# Surrogate-model predictions for real and hypothetical materials (not first-principles results)

Compound; Space group; Case; Functional; Result
tetragonal Ag2ZnSiSe4; I-42m; -; ML-r2SCAN+rVV10; lattice contribution to the thermal conductivity at room temperature (directional average, single isotope per element, r2SCAN + BTE) 0.74 W/(m K)
orthorhombic Sm(OH)2Cl; Pnma; T/K = 300; ML-DFT (r2SCAN); phonon thermal conductivity of the isotopically pure crystal 4.0 W/(m K)
orthorhombic DySBr; Pmmn; T/K = 300; ML-r2SCAN+rVV10; phonon thermal conductivity of the isotopically pure crystal 3.4 W/(m K)
RbZr2(PO4)3; R-3c; at 300 K; ML-DFT (r2SCAN); phonon thermal conductivity of the isotopically pure crystal 1.52 W/(m K)
monoclinic HfZrIr2Sb2; Pm; T/K = 300; ML-DFT (r2SCAN); phonon thermal conductivity of the isotopically pure crystal 14.1 W/(m K)
rhombohedral GdAlO3; R-3c; T/K = 300; ML-DFT (r2SCAN); phonon thermal conductivity of the isotopically pure crystal 5.8 W/(m K)
monoclinic RuOs3P8; P2/m; T/K = 300; ML-DFT (r2SCAN); phonon thermal conductivity of the isotopically pure crystal 39 W/(m K)
orthorhombic AlAsO4; Pnma; T/K = 300; ML-r2SCAN+U; phonon thermal conductivity of the isotopically pure crystal 11.5 W/(m K)
HfVO4; C2/m; at 300 K; ML-r2SCAN+U; phonon thermal conductivity of the isotopically pure crystal 7.2 W/(m K)
tetragonal ZnGa2GeN4; I-42m; -; ML-DFT (r2SCAN); lattice contribution to the thermal conductivity at room temperature (directional average, single isotope per element, r2SCAN + BTE) 103 W/(m K)
Ca6HfO8; Fm-3m; at 300 K; ML-DFT (r2SCAN); phonon thermal conductivity of the isotopically pure crystal 7.8 W/(m K)
triclinic KLu2AgMg8S12; P1; -; ML-DFT (r2SCAN); lattice contribution to the thermal conductivity at room temperature (directional average, single isotope per element, r2SCAN + BTE) 1.31 W/(m K)
orthorhombic Ta9Ir8InGa2Ge7; Imm2; -; ML-DFT (r2SCAN); lattice contribution to the thermal conductivity at room temperature (directional average, single isotope per element, r2SCAN + BTE) 20.7 W/(m K)
triclinic C12H15ClO3; P-1; -; ML-r2SCAN+rVV10; lattice contribution to the thermal conductivity at room temperature (directional average, single isotope per element, r2SCAN + BTE) 1.45 W/(m K)
orthorhombic KHg2AlTe4; I222; temperature: 300; ML-DFT (r2SCAN); lattice contribution to the thermal conductivity at room temperature (directional average, single isotope per element, r2SCAN + BTE) 0.37 W/(m K)
triclinic Ca3Ir2Pt2O12; P-1; T/K = 300; ML-r2SCAN+U; phonon thermal conductivity of the isotopically pure crystal 11.1 W/(m K)